Estimates for ideal, clean interfaces

{"formula": "YB₆ (111) deposited on Al (111)", "xc": "ML-estimated r2SCAN+rVV10", "ideal work of separation (W_sep) [J/m²]": 1.75}
{"formula": "P63/mmc RhTe(10-10) on Pnma ZrPtGe(001)", "xc": "ML-estimated r2SCAN+rVV10", "ideal work of separation (W_sep) [J/m²]": 1.5}